Estimates, from a fitted model

For each compound: ML-estimated band gap [eV]; ML-estimated highest optical phonon frequency [cm⁻¹]; ML-estimated Debye temperature [K]
NaAlIr₂O₆ = 0.46 747 423
Sr₀.₀₈Ba₀.₉₂MgSi = 0.45 288 275
I₀.₉₅Cl₀.₀₅ [Cmce, #64] = 1.2 231 102
CrH₆C₂Cl = 3.4 3036 306
TiPtS4 = 0.79 384 274
CsCu₃S₂ = 1.6 304 215
SrLa2Zr3O10 = 5.1 759 496
Sr0.99Ba0.01Te = 3.7 123 207
Lu₀.₉₉₅Ce₀.₀₀₅VS₄ = 1.4 464 247
Cd₄TiS₆ = 1.9 395 234
Y₄Sb₁₂Se₉O₁₅ = 1.3 511 252
CdHgTe2 [F-43m] = 0.36 148 144
AgMnCrO₄ = 1.4 752 363
CuIn₀.₇₁Al₀.₂₉Se₂ = 1.3 349 232
Sr₂KReO₆ [P2₁/c, #14] = 2.4 857 329
CuInS₁.₉₄Te₀.₀₆ = 1.4 330 269
HfAl5AgSe10 = 2.2 410 222
Mg₂NiMoO₆ = 2.3 810 544
Pb₀.₉Na₀.₁Te₀.₅O₀.₃₅S₀.₁₅ = 0.9 453 145
Hf2Tl6Bi6Te9Se7 = 0.27 166 154
RbGaSe₂ = 2.7 273 174
AlBr5Cu2S = 2.9 451 160
CuIn₀.₉₇Ga₀.₀₃S₂ = 1.5 337 276
Li₄.₃₇Ga₀.₂₆₇Al₀.₆₂₃Sn₀.₂₄Se₄ = 2.8 461 274